Surrogate-model predictions

estimated r²SCAN+rVV10 gives LiTl(110) (Pm-3m) grown on dinickel germanide (100) (Pnma) a work of separation (WoS) of 1.82 J m-2. estimated r²SCAN+rVV10 predicts that a silver(111)/hafnium carbide (110) stack (remark: this method has passed no lab check, and failed one on pairs that react) has an interfacial cleavage energy of 2.66 J m-2. estimated r²SCAN+rVV10 gives cobalt distannide (110) (I4/mcm) grown on titanium dioxide (101) (P4₂/mnm) (remark: this method failed a lab check: work of separation) a work of separation (WoS) of 0.94 J m-2. estimated r²SCAN+rVV10 gives yttrium diboride (10-11) (P6/mmm) grown on potassium tetrachloroplatinate (001) (P4/mmm) (remark: this method failed a lab check: work of separation) a work of separation (WoS) of 2 J m-2. estimated r²SCAN+rVV10 gives potassium hexachloropalladate(IV) (110) (Fm-3m) grown on Bi₂In₄S₉(001) (P2₁/m) a work of separation (WoS) of 0.28 J m-2. estimated r²SCAN+rVV10 predicts that dimolybdenum boride (211) (I4/mcm) grown on ruthenium(10-10) (P6₃/mmc) has a work of separation (WoS) of 5.72 J m-2. estimated r²SCAN+rVV10 predicts that a tantalum(110)/barium fluoride (110) stack (remark: this method failed a lab check: a work of adhesion's change between two substrates) has an interfacial cleavage energy of 0.69 J m-2. estimated r²SCAN+rVV10 predicts that Im-3m Ra(100) on Pm-3n Nb3Ge(100) has a work of separation (WoS) of 1.8 J m-2. estimated r²SCAN+rVV10 predicts that vanadium nitride (100) (Fm-3m) grown on hafnium dihydride (101) (I4/mmm) has a work of separation (WoS) of 2.54 J m-2. estimated r²SCAN+rVV10 predicts that hafnium diboride (10-11) (P6/mmm) grown on niobium disilicide (0001) (P6₂22) has a work of separation (WoS) of 3.64 J m-2. estimated r²SCAN+rVV10 predicts that R-3m NaScO2(0001) on Pa-3 PtAs2(110) has a work of separation (WoS) of 0.57 J m-2. estimated r²SCAN+rVV10 gives R-3m Bi(01-12) on R-3 CaPdF6(11-20) (remark: this method failed a lab check: work of separation) a work of separation (WoS) of 1.39 J m-2. estimated r²SCAN+rVV10 gives aluminum(100) (Fm-3m) grown on ruthenium dioxide (110) (P4₂/mnm) a work of separation (WoS) of 3.5 J m-2. estimated r²SCAN+rVV10 gives P63/mmc Ta3AlC2(0001) on Fm-3m Co2MnSi(111) a work of separation (WoS) of 5.09 J m-2. estimated r²SCAN+rVV10 predicts that Bi₂Te₂Se(0001) (R-3m) grown on zinc sulfide (111)A (F-43m) has a work of separation (WoS) of 0.26 J m-2. estimated r²SCAN+rVV10 gives Nb₃Te₄(10-10) (P6₃/m) grown on titanium silicon carbide (0001) (P6₃/mmc) a work of separation (WoS) of 2.52 J m-2. estimated r²SCAN+rVV10 predicts that Nb₅Se₄(100) (I4/m) grown on YAg(100) (Pm-3m) has a work of separation (WoS) of 1.65 J m-2. estimated r²SCAN+rVV10 gives rubidium trisulfide (010) (Cmc2₁) grown on cadmium oxide (100) (Fm-3m) a work of separation (WoS) of 0.5 J m-2. estimated r²SCAN+rVV10 predicts that tantalum diboride (0001) (P6/mmm) grown on NbAu₂(11-20) (P6/mmm) has a work of separation (WoS) of 4.8 J m-2. estimated r²SCAN+rVV10 predicts that P6/mmm YGa2(10-11) on P63/mmc Ti(0001) has a work of separation (WoS) of 3.11 J m-2. estimated r²SCAN+rVV10 gives titanium disilicide (001) (Fddd) grown on barium magnesium fluoride (010) (Cmc2₁) (remark: this method failed a lab check: work of separation) a work of separation (WoS) of 0.77 J m-2. estimated r²SCAN+rVV10 gives Fm-3m Pd(111) on Pnnm CaCl2(110) (remark: this method failed a lab check: work of separation) a work of separation (WoS) of 0.63 J m-2. estimated r²SCAN+rVV10 gives bismuth oxyiodide (001) (P4/nmm) grown on lead fluorobromide (001) (P4/nmm) a work of separation (WoS) of 0.33 J m-2. estimated r²SCAN+rVV10 predicts that yttrium disilicide (001) (I4₁/amd) grown on lithium antimonide (111) (Fm-3m) (remark: this method failed a lab check: work of separation) has a work of separation (WoS) of 1 J m-2.